Surrogate-model predictions

[ML-HSE06] hexagonal La2O3, complex of Sc in place of one La atom and a vacancy on the La site: neutral binding energy = 0.48 eV
[surrogate HSE06] alpha-quartz GeO2, Be_Ge-Nb_Ge complex: energy lowering upon pairing, Be_Ge(-2) + Nb_Ge(+1) → Be_Ge–Nb_Ge(-1) = 1.99 eV
[ML-estimated HSE06] 4H-SiC, interstitially diffusing Mn, q = +2: migration energy = 2.96 eV
[ML-r2SCAN] AlN [P63mc], Lu hopping via vacancies, wurtzite, on Al's site, paired with a vacancy of Al, charge -3: kinetic barrier to long-range diffusion = 2.75 eV
[surrogate HSE06] MgO [Fm-3m], Fe interstitial in the first coordination shell of a vacancy on the Mg sublattice: association energy for v_Mg(-2) + Fe_i(+3) → v_Mg–Fe_i(+1) = 4.33 eV
[ML-HSE06] zinc-blende ZnSe, complex of the Ni_i defect and the H interstitial at nearest-neighbour separation: complex binding energy, H_i(-1) + Ni_i(0) → H_i–Ni_i(-1) = 0.46 eV
[surrogate HSE06] wurtzite ZnO [P63mc], nearest-neighbour configuration of one C atom in an interstitial position and Al at a site normally held by Zn: equilibrium binding energy at mid-gap = -0.49 eV
[surrogate r2SCAN] C [Fd-3m], K hopping via vacancies, diamond-cubic, on C's site, paired with a vacancy of C, charge +1: long-range migration barrier = 8.75 eV
[ML-HSE06] zinc-blende ZnS, nearest-neighbour pair of a single Cl interstitial and one Li atom in an interstitial position: binding energy associated with Cl_i(+1) + Li_i(+1) → Cl_i–Li_i(+2) = -0.09 eV
[estimated HSE06] germanium, S substituting for Ge adjacent to an extra O atom between lattice sites (remark: shallow levels aren't counted): thermodynamic charge transition level (+2/+1) from the valence band = 0.28 eV
[estimated HSE06] theta-Al2O3, nearest-neighbor pair of the Al vacancy and substitutional Te on the O sublattice: binding energy with the Fermi level at mid-gap = 2.68 eV
[ML-estimated HSE06] monoclinic HfO2, single F interstitial as a nearest neighbour of a single La atom replacing Hf (remark: shallow levels aren't counted): transition level above valence band (0/-2) = 1.69 eV
[ML-HSE06] rhombohedral LaAlO3 [R-3c], P on Al's site next to Sr on La's site (remark: shallow levels aren't counted): energy of the +1/-1 transition above the valence band top = 4.54 eV
[ML-estimated r2SCAN] GaSb [F-43m], migration of interstitial Hf, zinc-blende, charge +1: rate-limiting migration barrier = 1.61 eV
[ML-HSE06] monoclinic Ga2O3, Li_i interstitial beside a Be_i interstitial (remark: shallow levels aren't counted): transition level above valence band (+3/+1) = 3.64 eV
[estimated HSE06] BAs [F-43m], Ge migration by the interstitial mechanism, zinc-blende, charge +2: migration barrier = 1.99 eV
[ML-estimated HSE06] hafnon, HfSiO4, nearest-neighbor pair of a Hf vacancy and S on the O site: binding energy (Fermi level at the conduction band's bottom) = 1.02 eV
[ML-estimated HSE06] bromellite (BeO), nearest-neighbour pair of Cl at a site normally held by O and the Re_Be substitutional defect: defect-pair binding energy for Cl_O(+1) + Re_Be(+3) → Cl_O–Re_Be(+4) = -2 eV
[estimated r2SCAN] tetragonal ZrO2, C_i^-2: diffusion barrier = 1.52 eV
[ML-estimated HSE06] orthorhombic Si2N2O, nearest-neighbor pair of a Cu_i interstitial and Sr at a Si site: binding energy with pair and constituents neutral = 5.35 eV
[estimated HSE06] zinc-blende CdTe, -3 state of Cd-site Ti with an adjacent Cd vacancy: migration enthalpy = 1.39 eV
[estimated HSE06] molybdenite (MoS2) [P63/mmc], As_S-Mg_Mo complex: binding energy of the 0 complex = 1.07 eV
[ML-r2SCAN] GaAs [F-43m], interstitial S diffusion, zinc-blende, charge -2: rate-limiting migration barrier = 1.09 eV
[ML-HSE06] zinc-blende GaP, Cu replacing a Ga atom next to a Co interstitial: binding energy for E_F pinned at the conduction band's bottom = 0.75 eV